ML-r2SCAN+rVV10 gives Fm-3m LaN(100) on Fm-3m CoSi2(110) (remark: this method failed a lab check) a work of separation (WoS) of 1.78 J/m^2.

ML-r2SCAN+rVV10 gives SrZn₂As₂ (0001) on Al₅C₃N (0001) (remark: this method failed a lab check) a work of separation (WoS) of 0.73 J/m^2.

ML-r2SCAN+rVV10 predicts that AlNbO₄ (20-1) on ZnWO₄ (010) (remark: this method failed a lab check) has a work of separation (WoS) of 0.82 J/m^2.

ML-r2SCAN+rVV10 predicts that NdGaO₃ (110) on LaS (100) (remark: this method failed a lab check) has a work of separation (WoS) of 1.77 J/m^2.